Machine-learning estimates (not simulated directly)

ML-HSE06 + SOC gives the In$_{0.125}$Ga$_{0.875}$N/In$_{0.0625}$Al$_{0.9375}$N interface, (0001) orientation, at the in-plane lattice constant of GaN (remark: this method failed a lab check) a valence band offset (In$_{0.125}$Ga$_{0.875}$N relative to In$_{0.0625}$Al$_{0.9375}$N) of 0.7 eV.
ML-HSE06 + SOC gives the Si/Si$_{0.15625}$Ge$_{0.84375}$ interface, (001) orientation, at the in-plane lattice constant of Si$_{0.75}$Ge$_{0.25}$ (remark: this method failed a lab check) a valence band offset (Si relative to Si$_{0.15625}$Ge$_{0.84375}$) of -0.8 eV.
ML-HSE06 + SOC gives the In$_{0.9375}$Al$_{0.0625}$As$_{0.125}$P$_{0.875}$/In$_{0.3125}$Al$_{0.25}$Ga$_{0.4375}$As interface, (001) orientation, at the in-plane lattice constant of AlP (remark: this method failed a lab check) a valence band offset (In$_{0.9375}$Al$_{0.0625}$As$_{0.125}$P$_{0.875}$ relative to In$_{0.3125}$Al$_{0.25}$Ga$_{0.4375}$As) of -0.3 eV.
ML-HSE06 + SOC predicts that the In$_{0.4375}$Ga$_{0.5625}$As$_{0.875}$P$_{0.125}$/Al$_{0.25}$Ga$_{0.75}$As$_{0.875}$Sb$_{0.125}$ interface, (001) orientation, at the in-plane lattice constant of Al$_{0.75}$Ga$_{0.25}$As (remark: this method failed a lab check) has a valence band offset (In$_{0.4375}$Ga$_{0.5625}$As$_{0.875}$P$_{0.125}$ relative to Al$_{0.25}$Ga$_{0.75}$As$_{0.875}$Sb$_{0.125}$) of 0.0 eV.
ML-HSE06 + SOC predicts that the Al$_{0.9375}$Ga$_{0.0625}$As$_{0.75}$P$_{0.25}$/Al$_{0.1875}$Ga$_{0.8125}$As$_{0.3125}$P$_{0.6875}$ interface, (001) orientation, at the in-plane lattice constant of InP (remark: this method failed a lab check) has a valence band offset (Al$_{0.9375}$Ga$_{0.0625}$As$_{0.75}$P$_{0.25}$ relative to Al$_{0.1875}$Ga$_{0.8125}$As$_{0.3125}$P$_{0.6875}$) of -0.3 eV.
ML-HSE06 + SOC predicts that the In$_{0.5625}$Al$_{0.1875}$Ga$_{0.25}$As/GaAs$_{0.5625}$Sb$_{0.4375}$ interface, (001) orientation, at the in-plane lattice constant of InAs (remark: this method failed a lab check) has a valence band offset (In$_{0.5625}$Al$_{0.1875}$Ga$_{0.25}$As relative to GaAs$_{0.5625}$Sb$_{0.4375}$) of -0.4 eV.
ML-HSE06 + SOC gives the Al$_{0.625}$Ga$_{0.375}$As$_{0.25}$Sb$_{0.75}$/In$_{0.1875}$Ga$_{0.8125}$As$_{0.625}$Sb$_{0.375}$ interface, (001) orientation, at the in-plane lattice constant of InP (remark: this method failed a lab check) a valence band offset (Al$_{0.625}$Ga$_{0.375}$As$_{0.25}$Sb$_{0.75}$ relative to In$_{0.1875}$Ga$_{0.8125}$As$_{0.625}$Sb$_{0.375}$) of 0.0 eV.
ML-HSE06 + SOC gives the In$_{0.125}$Al$_{0.8125}$Ga$_{0.0625}$P/Si$_{0.34375}$Ge$_{0.65625}$ interface, (110) orientation, at the in-plane lattice constant of GaAs$_{0.5}$P$_{0.5}$ (remark: this method failed a lab check) a valence band offset (In$_{0.125}$Al$_{0.8125}$Ga$_{0.0625}$P relative to Si$_{0.34375}$Ge$_{0.65625}$) of -1.4 eV.
ML-HSE06 + SOC gives GaAs/In0.125Al0.875As0.6875Sb0.3125 on In0.5Al0.5As(001) (remark: this method failed a lab check) a valence band offset (GaAs relative to In$_{0.125}$Al$_{0.875}$As$_{0.6875}$Sb$_{0.3125}$) of 0.3 eV.
ML-HSE06 + SOC predicts that the Hg$_{0.625}$Zn$_{0.375}$S/ZnS interface, (110) orientation, at the in-plane lattice constant of GaAs (remark: this method failed a lab check) has a valence band offset (Hg$_{0.625}$Zn$_{0.375}$S relative to ZnS) of 0.3 eV.
ML-HSE06 + SOC predicts that the In$_{0.8125}$Ga$_{0.1875}$P/In$_{0.5625}$Ga$_{0.4375}$As$_{0.8125}$Sb$_{0.1875}$ interface, (110) orientation, at the in-plane lattice constant of InAs (remark: this method failed a lab check) has a valence band offset (In$_{0.8125}$Ga$_{0.1875}$P relative to In$_{0.5625}$Ga$_{0.4375}$As$_{0.8125}$Sb$_{0.1875}$) of -0.4 eV.
ML-HSE06 + SOC gives AlAs/Al0.875Ga0.125As0.0625Sb0.9375 on GaSb(001) (remark: this method failed a lab check) a valence band offset (AlAs relative to Al$_{0.875}$Ga$_{0.125}$As$_{0.0625}$Sb$_{0.9375}$) of -0.4 eV.